Surrogate-model predictions

ordered ferroelectric HfZrO₄ (#7), interstitial Cd diffusion, neutral charge state / surrogate r2SCAN meta-GGA / migration barrier: 1.37 eV
diamond-cubic Ge, vanadium in an interstitial position adjacent to substitutional Ga / ML-estimated HSE06 hybrid DFT / binding energy E_b (neutral pair from neutral constituents, energy cost of separating the pair): 1.18 eV
sapphire (Al₂O₃), Mn–Sn complex (Mnᵢ–Sn_Al) / ML-predicted HSE06 hybrid DFT (remark: shallow levels aren't counted) / charge-state transition level (-/2-) referenced to the VBM: 7.53 eV
4H-SiC (P63mc), Sb on C's site next to interstitial C / ML-HSE06 hybrid DFT / binding energy E_b (Sb_C⁺ + Cᵢ²⁺ ⇌ (Sb_C–Cᵢ)³⁺, energy cost of separating the pair): -0.47 eV
zinc-blende ZnS (#216), Vac_Zn-mediated Ge_Zn diffusion, 2- charge state / estimated r2SCAN meta-GGA / migration barrier: 1.73 eV
wurtzite AlN (P63mc), As on N's site next to S on N's site / surrogate HSE06 hybrid DFT (remark: shallow levels aren't counted) / charge-state transition level (+/0) referenced to the VBM: 5.19 eV
β-Si₃N₄, Zr–Ba complex (Zr_Si–Ba_Si) / estimated HSE06 hybrid DFT / binding energy E_b (E_F at midgap, energy cost of separating the pair): 0.44 eV
rutile SnO₂ (#136), vacancy–S complex (Vac_Sn–S_O) / estimated HSE06 hybrid DFT / binding energy E_b (S_O⁰ + Vac_Sn⁻ ⇌ (S_O–Vac_Sn)⁻, energy cost of separating the pair): 3.92 eV
zinc-blende SiGe, C–As complex (C_Si–As_Ge), alloy with ordered site occupancy / ML-predicted HSE06 hybrid DFT / binding energy E_b (As_Ge⁺ + C_Si⁰ + e⁻ ⇌ (As_Ge–C_Si)⁰, energy cost of separating the pair): 0.06 eV
zinc-blende GaP (#216), Vac_P-mediated O_P diffusion, neutral charge state / ML-predicted r2SCAN meta-GGA / migration barrier: 2.71 eV
InGaZnO₄ (#10), Mn–Al complex (Mn_In–Al_In), alloy with ordered site occupancy / ML-estimated HSE06 hybrid DFT (remark: shallow levels aren't counted) / charge-state transition level (+/0) referenced to the VBM: 0.94 eV
zircon-type ZrSiO₄, F–Ti complex (Fᵢ–Ti_Zr) / ML-predicted HSE06 hybrid DFT / binding energy E_b (Ti_Zr⁰ + Fᵢ⁰ ⇌ (Ti_Zr–Fᵢ)⁰, energy cost of separating the pair): 0.29 eV